crystal; functional; remark; estimated optical gap E_opt from Tauc extrapolation [eV]
glassy Al0.75La0.15Zr0.1O0.547N0.669; ML-r2SCAN with HSE06's shift; "a learned potential made the glass; this method failed a lab check"; 3.9
glassy 38.9B2O3-44.4SrO-16.7TiO2 (mol%); ML-r2SCAN with HSE06's shift; "a learned potential made the glass; this method failed a lab check"; 4.6